According to ML-r2SCAN+rVV10, ZrOCl (2L) (remark: this method failed a lab check) has a work of separation of 0.23 J/m².
At the ML-r2SCAN+rVV10 level, Nb$_{2}$Te$_{6}$Cl (2L) (remark: this method failed a lab check) shows a work of separation of 0.32 J/m².
At the ML-r2SCAN+rVV10 level, bilayer As2SO6 (remark: this method failed a lab check) shows a work of separation of 0.31 J/m².
At the ML-r2SCAN+rVV10 level, BaSb$_{2}$F$_{12}$ (2L) (remark: this method failed a lab check) shows a work of separation of 0.28 J/m².
At the ML-r2SCAN+rVV10 level, HfTe$_{2}$ (2L) (remark: this method failed a lab check) shows a work of separation of 0.31 J/m².
At the ML-r2SCAN+rVV10 level, bilayer LuOBr (remark: this method failed a lab check) shows a work of separation of 0.27 J/m².
According to ML-r2SCAN+rVV10, SiP$_{2}$S$_{6}$ (2L) (remark: this method failed a lab check) has a work of separation of 0.26 J/m².
At the ML-r2SCAN+rVV10 level, bilayer TaV2S3 (remark: this method failed a lab check) shows a work of separation of 0.42 J/m².
According to ML-r2SCAN+rVV10, bilayer ScHCl (remark: this method failed a lab check) has a work of separation of 0.23 J/m².
At the ML-r2SCAN+rVV10 level, Pd$_{3}$Pb$_{2}$S$_{2}$ (2L) (remark: this method failed a lab check) shows a work of separation of 0.52 J/m².
At the ML-r2SCAN+rVV10 level, HfI$_{2}$ (2L) (remark: this method failed a lab check) shows a work of separation of 0.26 J/m².
At the ML-r2SCAN+rVV10 level, bilayer TaNb4Cl (remark: this method failed a lab check) shows a work of separation of 0.41 J/m².
At the ML-r2SCAN+rVV10 level, BiOI (2L) (remark: this method failed a lab check) shows a work of separation of 0.27 J/m².
According to ML-r2SCAN+rVV10, MnPd$_{2}$Te$_{3}$ (2L) (remark: this method failed a lab check) has a work of separation of 0.54 J/m².
According to ML-r2SCAN+rVV10, PdNbSe (2L) (remark: this method failed a lab check) has a work of separation of 0.44 J/m².
At the ML-r2SCAN+rVV10 level, ZrMoS$_{4}$ (2L) (remark: this method failed a lab check) shows a work of separation of 0.32 J/m².
At the ML-r2SCAN+rVV10 level, bilayer CeV3 (remark: this method failed a lab check) shows a work of separation of 0.40 J/m².
At the ML-r2SCAN+rVV10 level, CaCl$_{2}$ (2L) (remark: this method failed a lab check) shows a work of separation of 0.19 J/m².
According to ML-r2SCAN+rVV10, AgInAs$_{2}$Se$_{6}$ (2L) (remark: this method failed a lab check) has a work of separation of 0.28 J/m².
At the ML-r2SCAN+rVV10 level, bilayer Bi2Te2Se (remark: this method failed a lab check) shows a work of separation of 0.29 J/m².
At the ML-r2SCAN+rVV10 level, CrS$_{2}$ (2L) (remark: this method failed a lab check) shows a work of separation of 0.39 J/m².
According to ML-r2SCAN+rVV10, bilayer LuOCl (remark: this method failed a lab check) has a work of separation of 0.29 J/m².
According to ML-r2SCAN+rVV10, Re$_{3}$Se$_{4}$Cl (2L) (remark: this method failed a lab check) has a work of separation of 0.34 J/m².
At the ML-r2SCAN+rVV10 level, Hf$_{5}$P$_{2}$Te$_{4}$ (2L) (remark: this method failed a lab check) shows a work of separation of 0.38 J/m².